Machine-learning estimates for known or invented materials

formula	symmetry	method	lowest plasmon [eV]
Pt3Cu2Al	Cmmm	ML-r2SCAN	19.5
Al4AuRh3Y2	P-4m2	ML-r2SCAN	15.1
La5Ta3Si12Ni	Cm	ML-r2SCAN	15.5
RuNb2Zr2	I4/mmm	ML-r2SCAN	11.7
V2Al3TaHf6B24	P2/m	ML-r2SCAN	22.5
lutetium disilicide	Imma	ML-r2SCAN	17.0
AuRh4Sn3	I4/mmm	ML-r2SCAN	16.2
Cu4Co4Al9Y3	Fmm2	ML-r2SCAN	15.5
Sc4N2PSe	P2/m	ML-r2SCAN	13.1
InZrNi2	P4/mmm	ML-r2SCAN	13.9
Zn8Pd4Ba	Cmmm	ML-r2SCAN	10.9
Ru2CoCu	P4/mmm	ML-r2SCAN	11.3
Sc2ReB6	Pbam	ML-r2SCAN	21.6
TiPtIrGa2	I-4m2	ML-r2SCAN	15.9
Zn3PtGa2	C2/m	ML-r2SCAN	14.1
Hf2YAs2	P4/mbm	ML-r2SCAN	17.9
Au6Sn4Ag10Al6Sr3	P-42m	ML-r2SCAN	10.9
Ga2Pd2Ca	P4/nmm	ML-r2SCAN	12.1
Sn8BrS8	Fm-3m	ML-r2SCAN	14.9
InZnV4N2	P-6m2	ML-r2SCAN	13.9
CuW3Sr2Ge4	P-4m2	ML-r2SCAN	16.3
Ga7Cu2LaSr2	R-3m	ML-r2SCAN	12.9
AuRhLa2P2	P312	ML-r2SCAN	13.7
Sn2Ni2Se3S3	Pmmm	ML-r²SCAN+rVV10	18.3
Ca2Ni5Ga4	Fmmm	ML-r2SCAN	13.4
MoRh3Si	Pm-3m	ML-r2SCAN	18.9
La4GeSbSe2	P2/m	ML-r²SCAN+rVV10	1.7
Mg5GaZn	P4/mmm	ML-r2SCAN	11.7
NbZr3B4	Cmmm	ML-r2SCAN	20.2
Au16Pd9Co3Mg3Ca	P1	ML-r2SCAN	14.4
Mn4Ni9SbPd6	P4/mmm	ML-r2SCAN	11.9
InNi4Sr2As3	P-4m2	ML-r2SCAN	14.4